Neural-network predictions for materials that may not exist

Ce3Co22Ge6As13 (space group I4mm) by ML-r²SCAN → ħω_p 1.97 eV